Predictions of a model fitted to DFT for real and hypothetical materials (not first-principles results)

Formula & Space group & Method & Remark & Result \\
\hline
CuPd(110) on a MgAl2O4(001) substrate & - & ML-r2SCAN+rVV10 with HSE06 band edges & - & electron Schottky barrier 3.6 eV \\
BaPdF4 & C2/c & ML-r2SCAN meta-GGA & - & mh 12 m_e \\
ScCo/GaSb(110) contact & - & ML-r2SCAN with HSE06 band edges & this method failed a lab check & electron Schottky barrier 0.2 eV \\
monoclinic BeSnF4 & P2_1/m & ML-HSE06 hybrid DFT & - & predicted band gap 5.6 eV \\